# Predictions of a model fitted to DFT for known or invented materials (not calculations)

Q: What does ML-r2SCAN meta-GGA give for Mn3MgAl4 [P4/mmm]?
A: The μ_0M_s is 0.011 T.

Q: What does ML-r2SCAN meta-GGA give for Y7Zr8CrC16 [P-1]?
A: The μ_0M_s is 0.014 T.